Neural-network predictions for possibly hypothetical materials:

Task: estimate the ML-r2SCAN+rVV10 result for amorphous Al76Hf24 oxynitride with 41% N (remark: a learned potential made the glass).
Answer: elastic modulus 178 GPa

Q: What does ML-r2SCAN give for the (101) facet of tetragonal Zr2Cu (#140)?
A: The work function Φ is 3.62 eV.

Q: What does ML-r2SCAN give for a-Si–Te–Se (29 at.% Si, 7 at.% Te and 64 at.% Se) (remark: a learned potential made the glass)?
A: The zero-frequency dielectric constant is 6.27.

Task: estimate the ML-HSE06+SOC result for Al0.8125Ga0.1875P/Al0.25Ga0.75P on InP(001) (remark: this method failed a lab check).
Answer: valence band lineup (first layer measured from the second layer) -0.31 eV

Task: estimate the ML-r2SCAN+rVV10 with HSE06 band edges result for a Pt-on-Se substitution in monoclinic SrTeSe2 (#6) (Δμ at the growth limit of lowest defect ΔHf) (remark: further charges may be stable).
Answer: energy of defect formation with the Fermi level at the gap centre 1.86 eV

Task: estimate the ML model of the study of a defect (r2SCAN, against HSE06's band edges) result for the H interstitial in cubic SrTiO3 (#221) (remark: further charges may be stable).
Answer: defect formation enthalpy at mid-gap EF under the growth conditions most favourable to the defect 0.45 eV

Q: What does ML-r2SCAN give for a neutral Zr vacancy in Zr4CS5 (C2/m) (Zr-rich)?
A: The E_form is 4.70 eV.

Task: estimate the ML-r2SCAN+rVV10 result for triclinic LaNpCuTe3 (#2) (at T = 300 K).
Answer: isotopically pure lattice thermal conductivity 1.81 W/(m K)

Q: What does ML-r2SCAN+rVV10 give for RbFeTeS (C2/m)?
A: The hole effective mass mh* is 0.94 m₀.

Task: estimate the ML-r2SCAN+rVV10 result for tetragonal NdInGa6Te3P4 (#88) (remark: without LO-TO splitting).
Answer: top zone-centre optical mode 358 cm^-1

Task: estimate the ML-r2SCAN+rVV10 with HSE06 band edges result for a hexagonal AlN(0001)A/tetragonal Cu2ZnSiTe4(001) stack.
Answer: valence band lineup (film measured from the substrate) -2.27 eV

Q: What does ML-r2SCAN give for copper dissolved at low concentration in face-centered cubic Pd?
A: The solution enthalpy referenced to the pure solute element is -0.19 eV.

Task: estimate the ML-r2SCAN+rVV10 with HSE06 band edges result for a monoclinic ZnV2O6(10-1)/hexagonal AlN(0001)A stack, coincidence cell 3.
Answer: valence band lineup (film measured from the substrate) -0.39 eV

Q: What does ML-HSE06 give for MgMoF8 (P-1)?
A: The optical dielectric constant is 2.23.

Task: estimate the ML-HSE06 result for a-Ta0.48Al0.29La0.13Mg0.1Ox (remark: a learned potential made the glass).
Answer: estimated band gap including tail states 5.01 eV

Q: What does ML-r2SCAN with hybrid band edges give for the 4H-SiC/a-P0.5B0.5O1.71N0.19 interface (remark: a learned potential made the glass; this method failed a lab check)?
A: The electron tunneling barrier is 4.20 eV.

Q: What does ML-r2SCAN+rVV10 give for the (001) facet of monoclinic Na2Al2SnS6 (#12)?
A: The surface energy is 0.51 J m⁻².

Task: estimate the ML-r2SCAN+U and PBEsol+U result for rhombohedral ZnIn2TiO6 (#146).
Answer: optical dielectric constant 5.20

Q: What does ML-r2SCAN give for tetragonal Cs5Te3 (#87)?
A: The bulk modulus K is 12.4 GPa.

Task: estimate the ML model of the study of adsorption in HSE06 (starting from r2SCAN's structures) result for the (100) surface of FeZnGaGe (P21/c).
Answer: E_ads of CO (HSE06) -1.33 eV

Task: estimate the ML-r2SCAN result for rhombohedral BaAu4In2Al (#166).
Answer: modulus of rigidity (G) 20.0 GPa

Q: What does ML-r2SCAN+rVV10 with HSE06 band edges give for an orthorhombic InGaN2(100) [wurtzite (11-20)]/rhombohedral GeTe(11-20) stack?
A: The valence band lineup (film measured from the substrate) is -1.63 eV.

Task: estimate the ML-r2SCAN+rVV10 result for orthorhombic Mg5Ta9Nb3N21 (#38).
Answer: modulus of rigidity (G) 170 GPa

Q: What does ML-r2SCAN+rVV10 with HSE06 band edges give for P63/mmc V2AlC(0001) on R-3m RbTbS2(10-14) (remark: this method failed a lab check; 4f levels left out)?
A: The Schottky barrier Φn is 0.31 eV.

Q: What does ML-r2SCAN with hybrid band edges give for the ML WSe2/a-TaO1.52N0.65 interface (remark: a learned potential made the glass; this method failed a lab check)?
A: The electron tunneling barrier is -0.05 eV.

Task: estimate the ML-r2SCAN with hybrid band edges result for the 4H-SiC/a-Si0.6Tb0.4O1.8 interface (remark: a learned potential made the glass; this method failed a lab check; 4f levels left out).
Answer: electron tunneling barrier 1.86 eV

Q: What does ML-r2SCAN+rVV10 give for the Re(10-10)/ML α-In2Se3 (tetrahedral In down) contact?
A: The unrelaxed W_sep is 4.63 J m⁻².

Q: What does ML-r2SCAN give for largely disordered LaCd on amorphous Al2O3 with 2 O/nm² between them (remark: a learned potential made the glass)?
A: The rigid work of separation is 3.18 J m⁻².

Task: estimate the ML-r2SCAN result for monoclinic Li2Mg3Al2Mo9S16 (#12) (temperature: 300).
Answer: average lattice thermal conductivity κL at 300 K without isotope scattering (Boltzmann transport equation, r2SCAN) 2.20 W/(m K)

Q: What does ML-RPBE give for the (110) facet of tetragonal CsCeNb2O7 (#123)?
A: The energy of nitrogen adsorption with the revised Perdew–Burke–Ernzerhof (RPBE) functional is 1.34 eV.

Task: estimate the ML-r2SCAN+U result for orthorhombic FeMgO2 (#63).
Answer: modulus of rigidity (G) 78 GPa

Q: What does ML-r2SCAN give for a pair of Au_Sn and Sn_Au antisite defects in rhombohedral Sc2Au4ZnSn (#166) (charge: 0)?
A: The formation energy of a close antisite pair is 0.43 eV.